Machine-learning estimates, not calculations

Calculations on B on Hf's site next to Si on Hf's site in monoclinic HfO2 (P21/c) with surrogate HSE yield a complex binding energy (Fermi level in the middle of the gap, > 0 is attractive) of 0.91 eV. Calculations on a substitutional Be impurity at the Ga site paired with a substitutional C impurity at the Ga site (Be$_{Ga}$–C$_{Ga}$) in zinc-blende gallium antimonide (F-43m, No. 216) with estimated HSE yield a complex binding energy ((Be$_{Ga}$–C$_{Ga}$)$^{0}$ formed from Be$_{Ga}^{1-}$ + C$_{Ga}^{1+}$, > 0 is attractive) of 0.19 eV. With surrogate HSE, we obtain for Pt on Si's site next to interstitial Cu in diamond cubic Si (Fd-3m) a complex binding energy (neutral pair from neutral constituents, > 0 is attractive) of 1.04 eV. Calculations on a substitutional C impurity at the O site paired with a substitutional Te impurity at the O site (C$_{O}$–Te$_{O}$) in cubic cuprous oxide (Pn-3m, No. 224) with ML-predicted HSE yield a complex binding energy ((C$_{O}$–Te$_{O}$)$^{2-}$ formed from C$_{O}^{2-}$ + Te$_{O}^{0}$, > 0 is attractive) of 0.34 eV. Calculations on C on the Si site paired with a substitutional In impurity at the C site (C$_{Si}$–In$_{C}$) in 4H-silicon carbide (P6$_3$mc, No. 186) with surrogate HSE yield a complex binding energy (Fermi level at the conduction band minimum, > 0 is attractive) of 1.74 eV. Calculations on a substitutional Ga impurity at the B site paired with a substitutional Y impurity at the B site (Ga$_{B}$–Y$_{B}$) in h-boron nitride with estimated HSE yield a complex binding energy ((Ga$_{B}$–Y$_{B}$)$^{2-}$ formed from Ga$_{B}^{2-}$ + Y$_{B}^{0}$, > 0 is attractive) of 0.82 eV. With surrogate HSE, we obtain for a substitutional Hf impurity at the Mo site paired with Ni in an interstitial position (Hf$_{Mo}$–Ni$_{i}$) in 2H-molybdenum disulfide (P6$_3$/mmc, No. 194) a complex binding energy (Fermi level in the middle of the gap, > 0 is attractive) of 1.11 eV. With surrogate HSE, we obtain for As on Si's site next to N on Si's site in Si2N2O (Cmc21) a complex binding energy ((As$_{Si}$–N$_{Si}$)$^{4-}$ formed from As$_{Si}^{1-}$ + N$_{Si}^{3-}$, > 0 is attractive) of -0.46 eV. Calculations on a substitutional Be impurity at the La site paired with a substitutional F impurity at the O site (Be$_{La}$–F$_{O}$) in rhombohedral perovskite lanthanum aluminate with estimated HSE yield a complex binding energy ((Be$_{La}$–F$_{O}$)$^{2-}$ formed from Be$_{La}^{3-}$ + F$_{O}^{1+}$, > 0 is attractive) of 0.85 eV. With ML-predicted HSE, we obtain for a substitutional P impurity at the O site paired with a substitutional Re impurity at the Mg site (P$_{O}$–Re$_{Mg}$) in B1 magnesium oxide a complex binding energy (neutral pair from neutral constituents, > 0 is attractive) of 3.6 eV. With estimated HSE, we obtain for Fe on Al's site next to In on Al's site in α-Al2O3 (R-3c) a complex binding energy ((Fe$_{Al}$–In$_{Al}$)$^{2-}$ formed from Fe$_{Al}^{2-}$ + In$_{Al}^{0}$, > 0 is attractive) of 0.27 eV. With ML-estimated HSE, we obtain for a substitutional Co impurity at the Ge site paired with a substitutional P impurity at the Ge site (Co$_{Ge}$–P$_{Ge}$) in zinc-blende Si$_{0.5}$Ge$_{0.5}$ (F-43m, No. 216) (ordered alloy) a complex binding energy (neutral pair from neutral constituents, > 0 is attractive) of 0.86 eV. Calculations on a substitutional C impurity at the Te site paired with a substitutional Cl impurity at the Te site (C$_{Te}$–Cl$_{Te}$) in zinc-blende ZnTe with ML-predicted HSE yield a complex binding energy ((C$_{Te}$–Cl$_{Te}$)$^{1-}$ formed from C$_{Te}^{2-}$ + Cl$_{Te}^{1+}$, > 0 is attractive) of 0.67 eV. Calculations on a substitutional Cl atom paired with a substitutional In atom (Cl$_{C}$–In$_{C}$) in diamond (carbon) with ML-estimated HSE yield a complex binding energy ((Cl$_{C}$–In$_{C}$)$^{2-}$ formed from Cl$_{C}^{1-}$ + In$_{C}^{1-}$, > 0 is attractive) of 2.07 eV. Calculations on Sn on Ga's site next to Zr on Ga's site in zinc-blende GaAs (F-43m) with ML-estimated HSE yield a complex binding energy ((Sn$_{Ga}$–Zr$_{Ga}$)$^{0}$ formed from Sn$_{Ga}^{1+}$ + Zr$_{Ga}^{1+}$ + 2 e⁻, > 0 is attractive) of -0.26 eV. With surrogate HSE, we obtain for Si on Ga's site next to interstitial vanadium (V, which isn't a vacancy) in β-Ga2O3 (C2/m) a complex binding energy (Fermi level at the host's own trapped hole's level, > 0 is attractive) of -0.9 eV. With estimated HSE, we obtain for Lu on In's site next to a vacancy of O in bixbyite In2O3 (Ia-3) a complex binding energy ((Lu$_{In}$–Vac$_{O}$)$^{2+}$ formed from Lu$_{In}^{0}$ + Vac$_{O}^{2+}$, > 0 is attractive) of -0.15 eV. With estimated HSE, we obtain for a substitutional Ca impurity at the Sn site paired with a substitutional Ge impurity at the Sn site (Ca$_{Sn}$–Ge$_{Sn}$) in rutile tin dioxide a complex binding energy (neutral pair from neutral constituents, > 0 is attractive) of 0.61 eV. With estimated HSE, we obtain for a substitutional Be impurity at the Ga site paired with Co in an interstitial position (Be$_{Ga}$–Co$_{i}$) in wurtzite gallium nitride a complex binding energy ((Be$_{Ga}$–Co$_{i}$)$^{2+}$ formed from Be$_{Ga}^{0}$ + Co$_{i}^{2+}$, > 0 is attractive) of 2.09 eV. Calculations on Cu in an interstitial position paired with N in an interstitial position (Cu$_{i}$–N$_{i}$) in tetragonal strontium titanate with ML-estimated HSE yield a complex binding energy ((Cu$_{i}$–N$_{i}$)$^{0}$ formed from Cu$_{i}^{1+}$ + N$_{i}^{1-}$, > 0 is attractive) of 0.28 eV. With ML-HSE, we obtain for In on Zr's site next to Nb on Zr's site in monoclinic ZrO2 (P21/c) a complex binding energy (neutral pair from neutral constituents, > 0 is attractive) of 3.5 eV. With ML-predicted HSE, we obtain for interstitial F next to interstitial N in diamond-cubic Ge (Fd-3m) a complex binding energy (neutral pair from neutral constituents, > 0 is attractive) of 1.59 eV. With ML-predicted HSE, we obtain for a substitutional Sb impurity at the Si site paired with a substitutional Y impurity at the Si site (Sb$_{Si}$–Y$_{Si}$) in alpha-quartz silica a complex binding energy (neutral pair from neutral constituents, > 0 is attractive) of 4.08 eV. Calculations on Al on Ga's site next to B on Zn's site in InGaZnO4 (P2/m) (an ordered alloy) with surrogate HSE yield a complex binding energy (neutral pair from neutral constituents, > 0 is attractive) of 0.03 eV. With ML-HSE, we obtain for a substitutional F impurity at the S site paired with Cu in an interstitial position (F$_{S}$–Cu$_{i}$) in zinc-blende ZnS a complex binding energy ((F$_{S}$–Cu$_{i}$)$^{2+}$ formed from F$_{S}^{1+}$ + Cu$_{i}^{1+}$, > 0 is attractive) of -0.14 eV. With ML-estimated HSE, we obtain for a substitutional P impurity at the O site paired with a substitutional Zr impurity at the La site (P$_{O}$–Zr$_{La}$) in A-type lanthanum oxide a complex binding energy ((P$_{O}$–Zr$_{La}$)$^{8+}$ formed from P$_{O}^{7+}$ + Zr$_{La}^{1+}$, > 0 is attractive) of 0.25 eV. Calculations on a substitutional Mo impurity at the In site paired with a substitutional P impurity at the As site (Mo$_{In}$–P$_{As}$) in CuAu-I ordered In$_{0.5}$Ga$_{0.5}$As (P-4m2, No. 115) (ordered alloy) with ML-predicted HSE yield a complex binding energy ((Mo$_{In}$–P$_{As}$)$^{0}$ formed from Mo$_{In}^{0}$ + P$_{As}^{0}$, > 0 is attractive) of 0.12 eV. Calculations on a substitutional Al impurity at the B site paired with Co in an interstitial position (Al$_{B}$–Co$_{i}$) in zinc-blende boron arsenide with estimated HSE yield a complex binding energy ((Al$_{B}$–Co$_{i}$)$^{1+}$ formed from Al$_{B}^{0}$ + Co$_{i}^{1+}$, > 0 is attractive) of 0.12 eV. With estimated HSE, we obtain for a substitutional Hf impurity at the In site paired with F in an interstitial position (Hf$_{In}$–F$_{i}$) in ZB indium phosphide a complex binding energy (neutral pair from neutral constituents, > 0 is attractive) of 1.73 eV. With ML-estimated HSE, we obtain for a substitutional Hf impurity at the Ga site paired with a substitutional Si impurity at the Ga site (Hf$_{Ga}$–Si$_{Ga}$) in zinc-blende gallium phosphide a complex binding energy (Fermi level at the valence band maximum, > 0 is attractive) of -0.31 eV. Calculations on a substitutional Fe impurity at the Si site paired with a substitutional P impurity at the Zr site (Fe$_{Si}$–P$_{Zr}$) in zircon (ZrSiO$_4$) with surrogate HSE yield a complex binding energy ((Fe$_{Si}$–P$_{Zr}$)$^{2+}$ formed from Fe$_{Si}^{1+}$ + P$_{Zr}^{1+}$, > 0 is attractive) of 0.23 eV. Calculations on C on O's site next to Sn on Zn's site in wurtzite ZnO (P63mc) with surrogate HSE yield a complex binding energy ((C$_{O}$–Sn$_{Zn}$)$^{0}$ formed from C$_{O}^{1-}$ + Sn$_{Zn}^{1+}$, > 0 is attractive) of 1.96 eV.